None of the values below was calculated or measured; each is a machine-learned estimate of what the named method would yield. Some random noise has been added.

Density functional theory with surrogate hybrid DFT (HSE06) puts the E<sub>b</sub> (isolated defects minus complex) for neutral defects for a substitutional germanium atom neighboring a ruthenium interstitial defect in silicon at 0.3 eV.
With surrogate hybrid DFT (HSE06), the complex binding energy for neutral defects (positive if bound) for interstitial Cu next to interstitial Pd in diamond-cubic Ge (Fd-3m) is 0.6 eV.
In surrogate hybrid DFT (HSE06), the binding energy (positive if they attract) (between neutral defects) associated with a defect pair of vanadium on a lattice site and the iron interstitial in α-Ge is 1.7 eV.
For a system consisting of Y on Si's site next to interstitial W in diamond cubic Si (Fd-3m), the surrogate hybrid DFT (HSE06) binding energy (positive if they attract) (between neutral defects) is 2.2 eV.
Here the binding energy Eb (> 0 is attractive) for neutral pair from neutral constituents for a substitutional Re dopant adjacent to a F interstitial defect in diamond-cubic Ge (Fd-3m) is given by surrogate hybrid DFT (HSE06) as 1.4 eV.
The surrogate hybrid DFT (HSE06) result for the binding energy (positive if they attract) (between neutral defects) of the N-Au pair (N_Si–Au_Si) in diamond cubic silicon (Fd-3m, #227) is 1.82 eV.
Q: What is the surrogate hybrid DFT (HSE06) binding energy (neutral pair from neutral constituents, energy released on pairing) for a nearest-neighbor Bi_Ge–Nb_Ge pair in Ge (germanium)? A: 0.6 eV.
What does surrogate hybrid DFT (HSE06) give for the pair binding energy for neutral defects (positive = bound) of Ni_{Ge}–Ba_{Ge} in zinc blende Si₀.₅Ge₀.₅ (No. 216, an ordered alloy)? 0.8 eV.
